Approximate values from a learned model for materials that may not exist (not calculations):

[ML-r²SCAN+U] Li1 O7 P2 W1 in P2₁, temp. 300 K: phonon thermal conductivity of the isotopically pure crystal = 3 W/m-K
[ML-r²SCAN+rVV10] cubic GdSb(100) grown on tetragonal Ba₂ZrS₄(001) (remark: this method failed a lab check): W_sep = 0.7 J/m²
[ML-r²SCAN+rVV10] W(110) deposited on NaCl(110) (rock salt type) (remark: this method failed a lab check): W_sep = 0.6 J/m²
[ML-r2SCAN] O12 Y1 Yb7 in C2/c, (111) slab: surface energy σ = 1.1 J/m²